Estimates, from a fitted model

For each compound: ML-estimated Debye temperature θ_D [K]; ML-estimated average volume per atom [Å³/atom]; ML-estimated energy of formation [eV per atom]
ScSiPd₂: 300 15.41 -0.98
intermetallic TaMn₆Sn₆: 310 17.51 -0.09
intermetallic YbCo₂Bi₂: 180 20.8 -0.27
intermetallic Mn₆NaSn₆: 300 18.96 -0.09
Ba₀.₉₂Ni₄Sb₉.₇₁Sn₂.₂₉: 250 23.6 -0.31
intermetallic Gd₀.₇₂Y₀.₂₈Ni₃: 330 14.61 -0.36
NbHfGe (niobium hafnium germanide): 330 18.07 -0.70
Sr₂Au₆Si₅ (strontium gold silicide): 240 19.22 -0.42
Tl₂HgI₄ (thallium mercury iodide): 85 39.5 -0.52
NdIrSb (neodymium iridium antimonide): 230 22.4 -0.95
intermetallic Gd₀.₈Sc₀.₂: 190 31.1 -0.10
Co₈B₄Os₂O₁₉: 440 10.08 -1.69
Au₀.₀₃Pd₀.₉₇Te₂ (gold palladium telluride): 210 24.0 -0.31
CaSc2Si2: 460 21.6 -0.77
intermetallic Tb₀.₉₂Y₀.₀₈RhIn₅: 250 22.6 -0.52
Cmcm YRe2BiC: 240 18.32 -0.20
TiCo₄Si₃ (titanium cobalt silicide): 550 11.49 -0.59
Tl2S3: 140 25.8 -0.24
ZrNbTaN₃ (zirconium niobium tantalum nitride): 590 11.06 -1.48
intermetallic YGa₁.₈₆Al₀.₁₄: 330 20.9 -0.70
YBSi₂: 500 15.49 -0.57
Ba3Fe2Si3O12: 430 14.44 -2.95
ZnSb₂S₄: 210 23.7 -0.46
Ca₁.₉₇Li₀.₀₃Ge₀.₉Sn₀.₁: 310 28.6 -0.69